Rough figures, taken from calculations and perturbed at random.

This section concerns B on Al's site next to C on N's site in wurtzite AlN (P63mc) (remark: B_Al–C_N(+5) has rearranged away from the named sites; B_Al–C_N(+5) may not be converged), whose metastable transition level ε(+5/+4) measured from the VBM in approximate DFT (r2SCAN) is -0.20 eV.
Note that the approximate DFT (r2SCAN) Em (3D) for S migration by the interstitial mechanism in LaAlO3 (R-3c, rhombohedral, charge -2) is 1.94 eV.
The approximate DFT (r2SCAN) prediction for the complex binding energy (positive means attraction) for O_C^+2 + S_C^+2 -> (O_C-S_C)^+4 of O on C's site next to S on C's site in 4H-SiC (P63mc) (remark: O_C–S_C(+4) may not be converged) is -1.64 eV.
Entry for Be in Al at 700 K: approximate DFT (r2SCAN) segregation energy at the most favourable site = about -0.59 eV.
Estimated interfacial work of separation for cadmium sulfide (110) [F-43m]/zinc rhodium oxide (110) [Fd-3m] (approximate r²SCAN+rVV10): 1.94 J/m2.
Method: approximate DFT (r2SCAN); property: transition level ε(0/-1) measured from the VBM; structure: In on Ga's site next to Zn on Ga's site in wurtzite GaN (P63mc); value: about 0.22 eV.
For an interfacial B_Ge or B_Si defect in the Ge/Si(111) heterostructure (1.95×10¹⁴ per cm²), approximate DFT (r2SCAN) gives the segregation energy relative to bulk germanium as about 0.08 eV.
The entry for 1L-MoSi2N4/1L-platinum diselenide records the approximate r²SCAN+rVV10 with HSE06 band edges barrier height for electrons going from PtSe2 to MoSi2N4 as about 0.4 eV.
Note on As_i migration in lanthanum(III) oxide (P-3m1, hexagonal, charge state -1) (remark: The lowest form's or the saddle's largest moves, in the smaller cell and then in HSE06, add up to over 0.8 Å, so HSE06's value is less sure): migration energy barrier Em parallel to the (0 0 1) plane with approximate hybrid DFT (HSE06) is about 0.4 eV.
For the lowest obtained energy ΔE_min at 4.86 Å defect spacing and charge -2, measured from the closest-pair configuration of Ga on Zn's site next to a vacancy of In in InGaZnO4 (P2/m, an ordered alloy) (remark: Ga_Zn–v_In can rearrange into a lower defect), approximate DFT (r2SCAN) yields 0.1 eV.
Within approximate HSE06+SOC, the barrier height for holes going from GaAs to In0.125Al0.1875Ga0.6875As0.875P0.125 for a gallium arsenide/In0.125Al0.1875Ga0.6875As0.875P0.125 heterostructure, (001) orientation, at the in-plane lattice constant of GaAs comes to about -0.1 eV.
For the Cl-vacancy pair (Cl_S–V_W) in 2H-tungsten disulphide (P63/mmc), the approximate hybrid DFT (HSE06) complex binding energy (positive means attraction) for p-type limit, EF = Ev is 1.33 eV.
Approximate DFT (r2SCAN) predicts the migration energy barrier Em parallel to the (0 0 1) plane for S_i migration in boron nitride (P63/mmc, hexagonal, charge state -2) to be about 0.56 eV.
Entry for substitutional Al on the Ga or In site at the In0.5Ga0.5As/InP(001) heterointerface (1.43×10¹⁴ per cm²): approximate hybrid DFT (HSE06) ΔE for solute transfer (bulk InP → bulk In0.5Ga0.5As) = about 0.2 eV.
Method: approximate hybrid DFT (HSE06); property: band offset shift (GaAs − Ge); structure: S in place of Ge at the interface of GaAs on Ge(110) (1.46×10¹⁴ per cm²) (remark: another sort of site lies lower); value: 0.4 eV.
The entry for 1L-PtTeS/1L-CdPSe3 (remark: this method failed a lab check: barrier for holes) records the approximate r²SCAN+rVV10 with HSE06 band edges barrier height for holes going from CdPSe3 to PtTeS as 0.56 eV.
The ΔE_seg (bulk reference) that approximate r²SCAN (VASP, unrelaxed) assigns to an amorphous Ti0.50Si0.50 contact on Si (wide sample 7) with As in place of the Si atom at site 23 in the film (adjacent to 7 Ti and 2 Si) is about -0.1 eV.
